Neural-network predictions for possibly hypothetical materials (not first-principles results)

| crystal | space group | case | functional | surface energy γ [J/m2] |
|---|---|---|---|---|
| monoclinic Ca3NiGe3 (001) | C2/m, monoclinic | - | ML-r2SCAN meta-GGA | 0.73 |
| tetragonal La2Pt7GaSn3 (116) | I-4m2, tetragonal | - | ML-r2SCAN meta-GGA | 1.07 |
| tetragonal HfTiZnAl (001) | P4mm, tetragonal | - | ML-r2SCAN meta-GGA | 1.92 |
| RbBiSe2 | R-3m | (10-11) surface | ML-r2SCAN+rVV10 | 0.42 |
| orthorhombic Ca2Al3Ga2 (010) | Cmcm, orthorhombic | - | ML-r2SCAN meta-GGA | 0.82 |
| orthorhombic Sr2Pb2Ti3O10 (011) | Fmm2, orthorhombic | - | ML-r2SCAN meta-GGA | 0.98 |
| orthorhombic CaCN2 (010) | Pnnm, orthorhombic | - | ML-r2SCAN meta-GGA | 0.63 |
| tetragonal Mg2ZnO2 (100) | I4/m, tetragonal | - | ML-r2SCAN+rVV10 | 0.86 |
| monoclinic Sc3NbCrBiO11 (11-1) | P2_1/m, monoclinic | - | ML-r2SCAN+U | 0.86 |
| hexagonal Au2Al2Sn (11-20) | P6_3/mmc, hexagonal | - | ML-r2SCAN meta-GGA | 0.94 |
| tetragonal CuPtSe2 (110) | I-42d, tetragonal | - | ML-r2SCAN+rVV10 | 0.66 |
| monoclinic Sr2Ag2Al (112) | C2/m, monoclinic | - | ML-r2SCAN meta-GGA | 0.61 |